| Formula | Space group | System | Theory | Remark | Result |
|---|---|---|---|---|---|
| Th | P6/mmm | dilute Mn solute | ML-r²SCAN | - | heat of solution from its element 0.5 eV |
| ZnS0.6875Te0.3125/ZnS0.25Te0.75 on InP(110) | - | - | ML-HSE06 + spin-orbit coupling | this method failed a lab check | hole barrier from the first layer into the second -0.2 eV |
| Cd2SeTe(001)/Ir2Si interface | - | - | ML-r²SCAN | - | interface energy 1.2 J/m² |
| orthorhombic O3TiY | Pnma, #62 | - | ML-GW (G0W0@HSE06) | - | predicted band gap 2.0 eV |